Neural-network predictions for real and hypothetical materials (not simulated directly):

tetragonal BiGaPt$_{2}$Zr$_{2}$ in No. 122, Ga vacancy / ML-r²SCAN with HSE06 band edges (remark: further charges may be stable) / (0/−) charge transition level above the VBM: 0.7 eV
a-Se$_{0.54}$Sc$_{0.46}$ / ML-r²SCAN+rVV10 (remark: a learned potential made the glass) / Young's modulus of elasticity: 61 GPa
orthorhombic Ir$_{12}$Ga$_{12}$In$_{2}$Mg$_{9}$Ba$_{10}$ in No. 38 / ML-r2SCAN / plasma energy: 2.1 eV
amorphous Hf56Al29Zr15 oxide / ML-r²SCAN+rVV10 (remark: a learned potential made the glass) / formation energy: -3.6 eV/atom
tetragonal Pb$_{2}$Ba$_{3}$O$_{3}$ in No. 129 / ML-r²SCAN+rVV10, quasi-harmonic to first order / average linear CTE at 300 K (r2SCAN): 15 ppm/°C
tetragonal SnAu$_{5}$P in No. 123, neutral Au vacancy, Au-rich conditions / ML-r2SCAN / formation enthalpy: 0.0 eV
amorphous silicon strontium yttrium oxynitride (Si$_{0.6}$Sr$_{0.3}$Y$_{0.1}$O$_{1.023}$N$_{0.418}$) / ML-r2SCAN (remark: a learned potential made the glass) / estimated E$_{g}$ including tail states: 3.4 eV
β-Al$_{1.5}$In$_{0.5}$O$_{3}$/β-Al$_{1.25}$In$_{0.25}$Ga$_{0.5}$O$_{3}$, coherently strained to (−201)-oriented β-Al$_{0.5}$In$_{0.5}$GaO$_{3}$ / an ML model of a dielectric-dependent hybrid with spin–orbit coupling (remark: this method failed a lab check) / valence-band edge of β-Al$_{1.5}$In$_{0.5}$O$_{3}$ above that of β-Al$_{1.25}$In$_{0.25}$Ga$_{0.5}$O$_{3}$: 0.0 eV
interface between AgMg (110) and rock salt-type KCl (001) / ML-r²SCAN+rVV10 (remark: this method failed a lab check) / W$_{sep}$: 0.3 J/m^2
hexagonal Rh$_{6}$Co$_{9}$Sc$_{5}$ in No. 194 / ML-r2SCAN (remark: without LO-TO splitting) / highest-frequency Γ mode without LO–TO splitting: 325 cm-1
Ca2MgPd2 in Immm, neutral Ca vacancy, Ca-rich / ML-r2SCAN / formation enthalpy: 2.3 eV
monoclinic YBa$_{3}$Sb$_{3}$ (010) surface in No. 15 / ML-r2SCAN / ionization energy: 3.4 eV